| Crystal | Symmetry | Case | Theory | Remark | Result |
|---|---|---|---|---|---|
| tetragonal Ti2V2Cu | #139 | - | ML-r²SCAN | - | plasma energy ħω_p 3.3 eV |
| SrTe3S6 | Cmc21 | Te vacancy | ML-HSE06 | further charges may be stable | E(0/−) - E_VBM 0.7 eV |
| cubic Hf2Se3 | #206 | - | ML-r²SCAN | - | predicted E_gap 0.0 eV |
| Re(0001) on TiSi2(010) (C54 structure) | - | - | ML-r²SCAN+rVV10 | this method failed a lab check | work of separation 4.3 J/m² |
| rhombohedral GaZr4S8 | #166 | - | ML-HSE06 | - | predicted E_gap 0.0 eV |
| triclinic Gd4In2Rh2WO15 | #2 | - | ML-HSE06 | - | high-frequency dielectric constant 5.1 |
| orthorhombic BiAlO3 | #62 | - | ML-r²SCAN, quasi-harmonic to first order | - | mean linear thermal expansion coefficient at 300 K from r2SCAN 10 ×10⁻⁶ K⁻¹ |
| Li10ZnP4S16 | P1 | P on Li's site | ML-r²SCAN+rVV10 with HSE06 band edges | further charges may be stable | E(0/−) - E_VBM 2.9 eV |